Surrogate-model predictions

ML-r2SCAN run on LaTa on amorphous ZrO2 with 7 O/nm² between them (remark: a learned potential made the glass; this method failed a lab check) finished: effective work function = 3.49 eV
ML-HSE06, on the structure from r²SCAN run on TlGeAsO₆ (space group P2/m, #10) finished: electronic permittivity in HSE06 = 4.26